Output of a DFT surrogate (not calculations)

At the ML-DFT-r2SCAN level, the (001) surface of BaZnPF (space group P4/nmm) shows an E$_{vac}$ − E$_{VBM}$ of 3.0 eV. According to ML-r2SCAN+D4, the (120) face of tetragonal Ag$_3$IF$_2$ (space group I4$_1$) has an E$_{vac}$ − E$_{VBM}$ of 5.9 eV. At the ML-DFT-r2SCAN level, the (011) face of orthorhombic Zn$_4$GeN$_4$ (space group Pmma) shows an E$_{vac}$ − E$_{VBM}$ of 4.6 eV. According to ML-r2SCAN+rVV10, the (0001) surface of In2S3 (space group R-3m) has an E$_{vac}$ − E$_{VBM}$ of 7.1 eV.